1. AlGaN2(0001)/NbB2 interface: ML-r²SCAN interface energy 0.28 J/m^2
2. AuAl2 on AlN(000-1): ML-r²SCAN interface energy 1.94 J/m^2
3. La4Sb3 on GaP(001): ML-r²SCAN interface energy -0.30 J/m^2
4. NbAu2 on InAlP2(001): ML-r²SCAN interface energy 0.92 J/m^2
5. RhTe on SiGe(001): ML-r²SCAN interface energy -0.03 J/m^2
6. CdS(10-10)/PtAl2 interface: ML-r²SCAN interface energy 0.54 J/m^2
7. AlGaN2(000-1)/Sc3RuC4 interface: ML-r²SCAN interface energy 0.05 J/m^2
8. AlGaN2(10-10)/V3Pt interface: ML-r²SCAN interface energy 1.68 J/m^2
9. c-BN(110)/V3Sb interface: ML-r²SCAN interface energy 3.37 J/m^2
10. ZnSe(001)/TaNi2Ga interface: ML-r²SCAN interface energy 0.90 J/m^2
11. AlP(110)/Sc interface: ML-r²SCAN interface energy -1.84 J/m^2
12. BP(110)/Mo2B interface: ML-r²SCAN interface energy 2.13 J/m^2
13. ZnTe(001)/Ca2N interface: ML-r²SCAN interface energy -1.27 J/m^2
14. SiGe(110)/YRh5 interface: ML-r²SCAN interface energy -2.52 J/m^2
15. NbCo2 on Si(001), with segregated Li: ML-r²SCAN interface energy 0.24 J/m^2
16. ZrVSi on Si(111), with segregated C: ML-r²SCAN interface energy 0.74 J/m^2